# Values estimated by a neural network for real and hypothetical materials (not simulated directly)

| crystal | symmetry | system | method | remark | result |
|---|---|---|---|---|---|
| Gd₂BeNaO₆ | P1̄, no. 2 | - | ML-HSE06 | - | total magnetic moment per atom 0.00 Bohr magnetons per atom |
| InMn₂PuRb₂Cl₁₀ | P3̄, no. 147 | - | ML-r2SCAN+U+rVV10 shifted to the HSE06 gap | - | direct contribution to the absorption coefficient at 589 nm 0 per μm |
| Ca3BeNb2O9 | C2/m | - | ML-r2SCAN+U shifted to the HSE06 gap | - | n (E ∥ c, λ = 589 nm) 2.1 |
| Zn₂MgSr₈ | C2/m, no. 12 | - | ML-r2SCAN | - | unscreened intraband plasma energy 2.0 eV |
| Au(111)/Al-terminated 211 MAX-type Nb₂AlC(0001) | - | - | ML-r2SCAN+rVV10 | this method failed a lab check | effective work of adhesion min(W_sep, 2γ_metal) 2.4 J/m^2 |
| RbTl2Sn2Cl7 | Imm2 | - | ML-r2SCAN+rVV10 | - | cohesion energy calculated with SO coupling 3.0 eV/atom |
| LiSr3Ta4O12 | Im-3 | - | ML-r2SCAN | - | electronic DOS g(E_F) 0.21 per eV per atom |
| melt-quenched amorphous magnesium-boron-carbon-hydrogen (21 at.% Mg, 3 at.% B, 66 at.% C and 10 at.% H, mass density 2.179 g cm⁻³) | - | - | ML-r2SCAN+rVV10 | a learned potential made the glass; the potential biases the coordination | average coordination number 4 |
| Ni7Sn2Ge2Sb3 | Pmmn | - | ML-r2SCAN | - | electronic DOS g(E_F) 0.44 per eV per atom |
| NpYRb₂O₆ | Fm3̄m, no. 225 | - | ML-r2SCAN+SOC | - | spin splitting of the valence band 0.0 meV |
| NiTaHfGe₂ | Fmmm, no. 69 | - | ML-r2SCAN | - | ε″ (interband, 1 eV) 28 |
| film of CaCN₂(011̄2) [R3̄m] on BaTiO₃(112̄0) [R3m] | - | - | ML-r2SCAN+rVV10 | - | shortest distance across the interface 2.2 Å |
| TaAg₂KSe₄ | Ama2, no. 40 | - | ML-r2SCAN+rVV10 | - | predicted band gap volume deformation potential 1.2 eV |
| HgLa₂C₂ | C2/c, no. 15 | - | ML-r2SCAN | - | ε″ (interband, 1 eV) 24 |
| Ta₄ZnO₁₁ | R32, no. 155 | - | ML-r2SCAN shifted to the HSE06 gap | - | birefringence at 589 nm 0.07 |
| Mg5Be5In6Ga6O28 | R-3 | at 300 K | ML-r2SCAN | - | heat-capacity-weighted phonon–phonon linewidth in per cent of frequency 1.5 |